double-layer TcNiS6 was studied in ML-r²SCAN+rVV10 (remark: this method failed a lab check), where its work of separation equals 0.368 J/m².
double-layer PdSeO was studied in ML-r²SCAN+rVV10 (remark: this method failed a lab check), where its work of separation equals 0.444 J/m².
Within ML-r²SCAN+rVV10, double-layer TaTe2 (remark: this method failed a lab check) is found to have a work of separation of 0.413 J/m².
double-layer CsHg5Cl11 was studied in ML-r²SCAN+rVV10 (remark: this method failed a lab check), where its work of separation equals 0.375 J/m².
Within ML-r²SCAN+rVV10, double-layer Fe2Bi2Se5 (remark: this method failed a lab check) is found to have a work of separation of 0.325 J/m².
bilayer AlSe was studied in ML-r²SCAN+rVV10 (remark: this method failed a lab check), where its work of separation equals 0.224 J/m².
bilayer MgBi2S4 was studied in ML-r²SCAN+rVV10 (remark: this method failed a lab check), where its work of separation equals 0.305 J/m².
Within ML-r²SCAN+rVV10, double-layer MnS (remark: this method failed a lab check) is found to have a work of separation of 0.381 J/m².
bilayer K2Pt(OH)6 was studied in ML-r²SCAN+rVV10 (remark: this method failed a lab check), where its work of separation equals 0.557 J/m².
double-layer NbPd2Te3 was studied in ML-r²SCAN+rVV10 (remark: this method failed a lab check), where its work of separation equals 0.378 J/m².
Within ML-r²SCAN+rVV10, double-layer GaSnTi (remark: this method failed a lab check) is found to have a work of separation of 0.405 J/m².
Within ML-r²SCAN+rVV10, bilayer FeI3 (remark: this method failed a lab check) is found to have a work of separation of 0.215 J/m².
double-layer CdSe2Sb was studied in ML-r²SCAN+rVV10 (remark: this method failed a lab check), where its work of separation equals 0.385 J/m².
double-layer SnAs was studied in ML-r²SCAN+rVV10 (remark: this method failed a lab check), where its work of separation equals 0.356 J/m².
Within ML-r²SCAN+rVV10, double-layer TeSe2Br2 (remark: this method failed a lab check) is found to have a work of separation of 0.247 J/m².
bilayer Sn3Se4 was studied in ML-r²SCAN+rVV10 (remark: this method failed a lab check), where its work of separation equals 0.351 J/m².
double-layer TaCoTe4 was studied in ML-r²SCAN+rVV10 (remark: this method failed a lab check), where its work of separation equals 0.357 J/m².
double-layer ScCuP2Se6 was studied in ML-r²SCAN+rVV10 (remark: this method failed a lab check), where its work of separation equals 0.265 J/m².
double-layer GaSnSe was studied in ML-r²SCAN+rVV10 (remark: this method failed a lab check), where its work of separation equals 0.258 J/m².
double-layer CrSbS4 was studied in ML-r²SCAN+rVV10 (remark: this method failed a lab check), where its work of separation equals 0.272 J/m².
bilayer YGaI was studied in ML-r²SCAN+rVV10 (remark: this method failed a lab check), where its work of separation equals 0.236 J/m².
Within ML-r²SCAN+rVV10, bilayer ZnTe (remark: this method failed a lab check) is found to have a work of separation of 0.287 J/m².
Within ML-r²SCAN+rVV10, double-layer Mg2Al2Se5 (remark: this method failed a lab check) is found to have a work of separation of 0.239 J/m².
Within ML-r²SCAN+rVV10, double-layer SbFeCl5 (remark: this method failed a lab check) is found to have a work of separation of 0.206 J/m².
Within ML-r²SCAN+rVV10, double-layer ZrTaS4 (remark: this method failed a lab check) is found to have a work of separation of 0.320 J/m².
Within ML-r²SCAN+rVV10, double-layer Na2Pt(OH)6 (remark: this method failed a lab check) is found to have a work of separation of 0.620 J/m².
double-layer Ca2PI2 was studied in ML-r²SCAN+rVV10 (remark: this method failed a lab check), where its work of separation equals 0.203 J/m².
double-layer GaSnTe was studied in ML-r²SCAN+rVV10 (remark: this method failed a lab check), where its work of separation equals 0.243 J/m².
double-layer SnTe2 was studied in ML-r²SCAN+rVV10 (remark: this method failed a lab check), where its work of separation equals 0.323 J/m².
double-layer Ni2SbTe2 was studied in ML-r²SCAN+rVV10 (remark: this method failed a lab check), where its work of separation equals 0.423 J/m².
double-layer CoC2O2S2 was studied in ML-r²SCAN+rVV10 (remark: this method failed a lab check), where its work of separation equals 0.213 J/m².
double-layer CuCN2H3 was studied in ML-r²SCAN+rVV10 (remark: this method failed a lab check), where its work of separation equals 0.352 J/m².